# ML estimates for real and hypothetical materials

Task: estimate the ML-r2SCAN+rVV10 with HSE06 band edges result for Fm3̄m cesium hydride (100) on I4̄2m Zr₃GeO₈(001).
Answer: valence band step from Zr₃GeO₈ to CsH 3.1 eV

Q: What does ML-r2SCAN give for cubic Zr₃AuN (Pm3̄m)?
A: The estimated band gap is 0.0 eV.

Q: What does ML-r2SCAN give for an isolated P solute atom in hexagonal Ti (P6₃/mmc)?
A: The enthalpy of solution from the pure element is -1.8 eV.

Task: estimate the ML-r2SCAN with HSE06 band edges result for a La₄Rh₃/c-BN(001) Schottky contact (remark: this method failed a lab check).
Answer: n-SBH 3.6 eV